Machine-learning estimates for known or invented materials (not simulated directly).

We ran ML-r2SCAN+rVV10 on Cs<sub>2</sub>GdYTe<sub>4</sub> (space group P-3m1, #164) and found that its m<sub>h</sub> is 0.66 mₑ.